Estimates for ideal, clean interfaces

ML-r²SCAN+rVV10 predicts that wurtzite-stannite Cu₂MgSiSe₄(010) with a γ′-Cu₃Al(001) overlayer (remark: this method failed a lab check: work of separation) has an interfacial work of separation of 1.02 J/m2. ML-r²SCAN+rVV10 predicts that tetragonal Hf₃Ge(110) with an orthorhombic Ru₅Si₃(010) overlayer has an interfacial work of separation of 5.28 J/m2. ML-r²SCAN+rVV10 predicts that orthorhombic TlAgTe(001) with a hexagonal copper(II) sulfide (0001) overlayer (remark: this method failed a lab check: work of separation) has an interfacial work of separation of 0.82 J/m2. ML-r²SCAN+rVV10 gives Pnma Nb2C(100) on P43212 ZnP2(001) (remark: this method failed a lab check: work of separation) an interfacial work of separation of 2.29 J/m2. ML-r²SCAN+rVV10 predicts that fcc aluminum(110) with a fcc platinum(100) overlayer has an interfacial work of separation of 5.46 J/m2. ML-r²SCAN+rVV10 predicts that Pm-3m RuAl(111) on P-3m1 Sc2C(0001) has an interfacial work of separation of 3.86 J/m2. ML-r²SCAN+rVV10 gives orthorhombic gold(III) oxide (110) with a cubic cadmium fluoride (110) overlayer an interfacial work of separation of 1.65 J/m2. ML-r²SCAN+rVV10 gives α-Ga(001) with an A15 Nb₃Au(100) overlayer an interfacial work of separation of 3.52 J/m2. ML-r²SCAN+rVV10 gives P63/mmc Ti2AlC(0001) on Im-3m Nb(110) an interfacial work of separation of 4.51 J/m2. ML-r²SCAN+rVV10 predicts that the polar orthorhombic hafnia-type zirconia(110)/copper(111) interface (remark: this method failed a lab check: a work of adhesion's change between two substrates) has an interfacial work of separation of 1.29 J/m2. ML-r²SCAN+rVV10 predicts that Fm-3m KI(100) on Cmc21 Rb2Se3(010) has an interfacial work of separation of 0.24 J/m2. ML-r²SCAN+rVV10 predicts that the ditantalum boride (101)/beryllium(0001) interface (remark: this method has passed no lab check, and failed one on pairs that react) has an interfacial work of separation of 3.96 J/m2. ML-r²SCAN+rVV10 predicts that rhombohedral gallium borate (101̄1) with an orthorhombic Bi₂GeO₅(110) overlayer has an interfacial work of separation of 0.79 J/m2. ML-r²SCAN+rVV10 predicts that rhombohedral Ba₂PCl(011̄2) with a rhombohedral RbYS₂(0001) overlayer has an interfacial work of separation of 0.93 J/m2. ML-r²SCAN+rVV10 gives orthorhombic Sr₂PdO₃(001) with an indium monoselenide (0001) [P6̄m2] overlayer an interfacial work of separation of 0.44 J/m2. ML-r²SCAN+rVV10 predicts that R-3 MgPdF6(01-12) on P42/mnm MgSb2O6(101) has an interfacial work of separation of 0.75 J/m2. ML-r²SCAN+rVV10 gives the sodium tantalate (001)/tin(100) interface (remark: this method failed a lab check: a work of adhesion's change between two substrates) an interfacial work of separation of 0.49 J/m2. ML-r²SCAN+rVV10 predicts that rutile ruthenium dioxide (100) with a hexagonal strontium(101̄0) overlayer has an interfacial work of separation of 3.47 J/m2. ML-r²SCAN+rVV10 gives rhombohedral molybdenum disulfide (0001) with a M'-GdTaO₄(001) overlayer an interfacial work of separation of 0.41 J/m2. ML-r²SCAN+rVV10 gives orthorhombic Ge₂ON₂(100) with a trigonal palladium thiophosphate (0001) overlayer an interfacial work of separation of 1.15 J/m2. ML-r²SCAN+rVV10 gives rhombohedral molybdenum diboride (011̄2) with an AlB2-type yttrium disilicide (101̄0) overlayer an interfacial work of separation of 2.87 J/m2. ML-r²SCAN+rVV10 predicts that loellingite iron diarsenide (101) with a trigonal Ag₂BaS₂(101̄1) overlayer has an interfacial work of separation of 0.78 J/m2. ML-r²SCAN+rVV10 predicts that cubic cadmium sulfide (110) with a cubic ruthenium monosilicide (110) overlayer has an interfacial work of separation of 1.38 J/m2. ML-r²SCAN+rVV10 predicts that the dimolybdenum nitride (101)/ruthenium aluminide (110) interface (remark: this method has passed no lab check, and failed one on pairs that react) has an interfacial work of separation of 3.98 J/m2.